hexagonal LiPtSn (No. 194); ML-r2SCAN; absorption of a small sphere in water (700 to 1350 nm): 4.38 μm²/μm³